Machine-learning estimates, not calculations

ML-estimated HSE06 run on α-quartz SiO2, single F interstitial directly beside Re at a site normally held by Si (remark: shallow levels aren't counted) finished: position of the +1/0 level above the VBM = 2.63 eV
ML-predicted HSE06 run on wurtzite GaN (P63mc), interstitial Ga next to interstitial N (remark: shallow levels aren't counted) finished: (+2/0) level measured from the valence band maximum = 2.44 eV
ML-estimated HSE06 run on monoclinic HfO2, F on the O site paired with a K_i interstitial (remark: shallow levels aren't counted) finished: +2/0 charge-state transition energy above the VBM = 5.09 eV
surrogate HSE06 run on Hf0.5Zr0.5O2 in hafnia's polar orthorhombic form, with Hf and Zr in alternate (001) planes, S atom occupying an O site paired with substitutional Ta on the Zr sublattice (remark: shallow levels aren't counted) finished: energy of the 0/-1 transition above the valence band top = 4.79 eV
estimated HSE06 run on 4H-SiC, one Cr atom in an interstitial position as a nearest neighbour of one Si atom in an interstitial position (remark: shallow levels aren't counted) finished: (0/-1) level measured from the valence band maximum = 2.93 eV
estimated HSE06 run on h-BN (P63/mmc), nearest-neighbor pair of a Mn_i interstitial and a Be_i interstitial (remark: shallow levels aren't counted) finished: transition level for 0/-1 relative to the VBM = 5.29 eV
ML-HSE06 run on beta-Ga2O3, first-neighbour pair formed by one Sc atom in place of a host Ga atom and the Be-on-Ga substitution (remark: shallow levels aren't counted) finished: location of ε(0/-1) above the valence band edge = 1.17 eV
ML-predicted HSE06 run on monoclinic ZrO2, Ba_Zr substitutional defect as a nearest neighbour of one Li atom in place of a host Zr atom (remark: shallow levels aren't counted) finished: ε(-3/-5) above the valence band maximum = 2.71 eV